Machine-learning estimates

We ran ML-HSE06 on a BaLaNbO5(011) slab (P-1) (from the bulk band edges) and found that its ionization energy is 5.84 eV.